Compound & Symmetry & Case & Method & Remark & Result \\
\hline
glassy tellurium strontium magnesium titanium oxide (Te₀.₅₁Sr₀.₂₃Mg₀.₁₈Ti₀.₀₈O₁.₅₉) & - & - & an ML model of a learned potential & - & specific mass 4.47 g/cm^3 \\
Ta₄OTe₉I₄ & P2 & - & ML-r2SCAN+rVV10 & - & rigidity modulus 11.5 GPa \\
As₂O₅ & Pmmn & - & ML-r²SCAN & - & ε(0) 9.7 \\
EuAg2Si2 & I4/mmm & - & ML-r²SCAN & - & bulk resistivity at room temperature 12.3 μΩ-cm \\
Fm3̄m Al(111) deposited on R3̄m RbTbSe₂(101̄4) & - & - & ML-r2SCAN+rVV10 & this method failed a lab check & work of separation 0.57 J m-2 \\
glassy silicon lanthanum boron oxide (Si₀.₄₃La₀.₃B₀.₂₇O₁.₇₁₅) & - & - & ML-r2SCAN with HSE06's shift & a learned potential made the glass; this method failed a lab check & estimated Tauc bandgap Eg 6.54 eV \\
Ba2AgMg2V3O12 & I41/acd & (100) surface & ML-r²SCAN & - & E_surf 0.89 J m-2 \\
R3̄m RbLaO₂(101̄1)/P4/nmm Bi₂OS₂(001) & - & - & ML-r2SCAN+rVV10 with HSE06 band edges & - & VBO (RbLaO₂ − Bi₂OS₂) -0.61 eV \\
PbZn₂SiN₄ & Pmn2₁ & - & ML-HSE & - & estimated bandgap energy 1.64 eV \\
PbHf24Ge7O64 & P-42m & - & ML-r²SCAN & - & electron band mass 1.14 mₑ \\
C₆H₈Rb₂O₁₀S₂ & P1̄ & - & ML-r2SCAN+rVV10 & - & hole effective mass mp* 12.8 mₑ \\
R-3m LiRhO2(10-14) on P-3m1 CaMg2N2(0001) & - & - & ML-r2SCAN+rVV10 & this method failed a lab check & work of separation 1.94 J m-2 \\
NaAcS₂ & I4₁/amd & (001) surface, from the bulk band edges & ML-r2SCAN+rVV10 & - & IP 4.92 eV \\
BeV₂O₆ & C2/m & migration of the beryllium vacancy, ion charge: 2, path: the easiest & ML-HSE06 on a learned potential's paths & - & migration barrier 1.20 eV \\
CsRbNaP & P3̄m1 & - & ML-r2SCAN+rVV10 & - & electron band mass 0.214 mₑ \\
Ag₂Fe₂O₇ & P2₁ & - & ML-r²SCAN & - & electron band mass 1.91 mₑ \\
FeScTaO₅ & Cc & (010) surface, from the bulk band edges & ML-HSE & - & IP 5.70 eV \\
AgTc on amorphous HfO2 with 4.5 O/nm² between them & - & - & ML-r²SCAN & a learned potential made the glass & work of separation with slabs frozen at the interface geometry 2.28 J m-2 \\
Au(111) on LiNbO3(11−20) (lithium niobate structure) & - & - & ML-r2SCAN+rVV10 with HSE06 band edges & - & n-type Schottky barrier height 1.26 eV \\
Cu₂Al₂Te₃Se & C2 & Cr_Al & ML-r2SCAN+rVV10 with HSE06 band edges & further charges may be stable & E(+/0) - E_VBM 0.21 eV \\
Ta with Na in solid solution (900 K) & - & - & ML-r²SCAN & - & intergranular segregation free energy -0.99 eV \\
Sr₀.₅Pb₀.₅SnO₃/AgNb₀.₂₅Sb₀.₇₅O₃ (substrate: AgTaO₃(001)) & - & - & an ML model of a dielectric-dependent hybrid + SOC & this method failed a lab check & VBO (Sr₀.₅Pb₀.₅SnO₃ − AgNb₀.₂₅Sb₀.₇₅O₃) 0.19 eV \\
CaCrP & Pnma & (210) surface & ML-r²SCAN & - & electron work function 3.21 eV \\
Ga₂SnGeN₄ & Pc & - & ML-r2SCANh & without LO-TO splitting & highest phonon wavenumber at q = 0 (without LO–TO splitting) 784 cm^-1 \\
SrSnBi & P6₃/mmc & - & ML-r2SCAN+rVV10 & - & rigidity modulus 15.1 GPa \\
CdAu₂GeTeSe₃ & Cm & - & ML-r2SCAN+rVV10 & - & estimated bandgap energy 0.00 eV \\
Tl2S3 & Cmc21 & - & ML-r²SCAN & - & E_form -0.24 eV atom⁻¹ \\
Ta₂B/AlGaN₂(0001̄) & - & - & ML-r²SCAN & - & interface energy per unit area 1.37 J m-2 \\
Hf & P6₃/mmc & dilute Nb dopant & ML-r²SCAN & - & solution energy referenced to the solute's elemental chemical potential 0.64 eV \\
ZnVLaSbO₆ & Pc & - & ML-r²SCAN & - & electronic dielectric permittivity εel (r2SCAN meta-GGA) 5.47 \\
glassy silicon lead yttrium oxide (Si₀.₃₇Pb₀.₃₆Y₀.₂₇O₁.₅₀₅) & - & - & ML-r2SCAN+rVV10 & a learned potential made the glass & elastic modulus 55 GPa \\
InAsSb (Sb fraction 0.0625)/CdSSe (Se fraction 0.3125) (substrate: GaAs(001)) & - & - & ML-HSE06 + SOC & this method failed a lab check & CBO (CdS₀.₆₈₇₅Se₀.₃₁₂₅ − InAs₀.₉₃₇₅Sb₀.₀₆₂₅) 0.10 eV \\